a (010)-oriented Mg$_2$MoO$_5$ surface in Cmcm, No. 63 was studied in an ML model of the study of adsorption in HSE06+D4 (starting from r²SCAN's structures), where its adsorption energy of H by HSE06+D4 equals -0.7 eV. SmTa14NbSi8B14 in P3 was studied in ML-r2SCAN, where its energy of formation equals -0.7 eV/atom. Within ML-r2SCAN, Mg3TcH7 in P63/mmc is found to have a hole mass of 5 m_e. SrCa2MgZn2P4 in Pm was studied in ML-r²SCAN and r²SCAN+rVV10, where its static permittivity equals 16. Within ML-r2SCAN, a neutral Se monovacancy in Sr$_4$GeSe$_2$ in I$\bar{4}$2d, No. 122 (Se-rich) is found to have a defect formation energy of 5.0 eV. Within ML-r²SCAN+rVV10, amorphous Si56Cu23La21 oxynitride with 45% N (remark: a learned potential made the glass) is found to have a Young's modulus of 110 GPa. The (110) surface of ZrGeSeS3 in Cmc21 (from the bulk band edges) was studied in ML-r2SCAN, where its ionization energy equals 5.6 eV. Within ML-r²SCAN with hybrid band edges, the a-Si$_{0.6}$Al$_{0.4}$O$_{1.8}$/Si insulator-semiconductor interface (remark: a learned potential made the glass; this method failed a lab check) is found to have an electron barrier of 2.5 eV. Within ML-r²SCAN with HSE06 band edges, RhO2 on Si(001), with segregated Hf (remark: this method failed a lab check) is found to have an electron barrier of 0.5 eV. Sc5Cu6O4S7 in Imma was studied in ML-r2SCAN, where its energy of formation equals -1.8 eV/atom. Within ML-HSE06 with spin–orbit coupling, an In$_{0.625}$Ga$_{0.375}$As$_{0.375}$P$_{0.625}$/Al$_{0.375}$Ga$_{0.625}$As$_{0.5625}$Sb$_{0.4375}$ heterostructure (substrate: InP(001)) (remark: this method failed a lab check) is found to have an electron barrier from the first layer into the second of 0.5 eV. crystalline Pb on top of a-SiO$_2$ was studied in ML-r2SCAN (remark: a learned potential made the glass), where its unrelaxed work of separation equals 0.0 J/m².